CaLa2Sc4GeTe11 (space group Cmmm)
functional: ML-r2SCAN+rVV10
shear modulus: 26 GPa

triclinic CuNdNiO<sub>6</sub>Pr (space group P-1)
functional: ML-r²SCAN
shear modulus: 70 GPa

rhombohedral KSe<sub>2</sub>Yb (space group R-3m)
functional: ML-r²SCAN
shear modulus: 23 GPa

monoclinic CrSe<sub>6</sub>Ta<sub>2</sub> (space group C2/m)
functional: ML-r2SCAN+rVV10
shear modulus: 22 GPa

Au2HgIn (space group Pmmn)
functional: ML-r2SCAN+rVV10
shear modulus: 16 GPa

monoclinic CrGaO<sub>6</sub>Y<sub>2</sub> (space group P2<sub>1</sub>/c)
functional: ML-r2SCAN+U
shear modulus: 99 GPa

cubic Au<sub>3</sub>BaCu<sub>4</sub>O<sub>12</sub> (space group Im-3)
functional: ML-r2SCAN+U
shear modulus: 75 GPa

tetragonal O<sub>4</sub>Te<sub>2</sub>Ti<sub>5</sub>Tl (space group P4/mmm)
functional: ML-GGA-PBEsol
shear modulus: 30 GPa